A fitted model's guesses (not calculations).

According to ML-HSE06 with spin-orbit coupling where it matters, averaged at 300 K, over all directions, TaMg5N5 (space group P3m1) has a direction-averaged hole mass from HSE06 of 1.74 m0. According to ML-DFT-r2SCAN, Nb3TaHfSr (space group P4/nmm) has a predicted band gap Eg of 0.00 eV. According to ML-HSEsol, AlSi6Sn3Hg3PN6 (space group I-42d) has a static relative permittivity of 14.8. According to ML-DFT-r2SCAN, the (110) face of TlRbGe3 (space group P21/c) has a surface formation energy of 0.32 J m-2. According to ML-DFT-r2SCAN, Ga3LaO6 (space group P21/c) (remark: without LO-TO splitting) has a highest phonon wavenumber at q = 0 (without LO–TO splitting) of 750 cm^-1. At the ML model of the study of a defect (r²SCAN, against HSE06's band edges, with one trapped carrier's self-interaction removed) level, Ag replacing Al (Ag_{Al}) in AlZnPS (space group R3m) (remark: further charges may be stable) shows a ΔEf of the defect at midgap under optimal growth conditions for its formation of 1.96 eV. According to ML-r²SCAN with HSE06 band edges, Nb2Se3 on ZnO(0001) (remark: this method failed a lab check) has an n-SBH of -0.78 eV. According to ML-r²SCAN+rVV10, LaSc2In3Se6 (space group C2/m) has an electron effective mass m* of 1.07 m0. According to ML-r²SCAN+rVV10, Hf5Si3 (10-10) covered by RuAl (110) (remark: this method failed a lab check) has a work of separation of 4.77 J m-2. According to ML-DFT-r2SCAN, the (100) face of AlZn2AgTe4 (space group I-42m) has an ionization potential of 5.41 eV. According to ML-r²SCAN+U, MoCoMg2O6 (space group R3) has a predicted band gap Eg of 2.09 eV. At the ML-r²SCAN+rVV10 with HSE06 band edges level, NdZn (110) deposited on Ba2HfS4 (110) (remark: this method failed a lab check; 4f levels left out) shows an n-SBH of -0.62 eV.